These calculated values have been blurred a little, so none is exact

1. 4H-SiC (P63mc), Al_Si-B_C pair: approximate HSE06 +4/0 thermodynamic level below the CBM 3.03 eV
2. wurtzite AlN, Li substituting for Al paired with a V_N vacancy: approximate HSE06 ε(+2/+1) referenced to the valence band edge 0.19 eV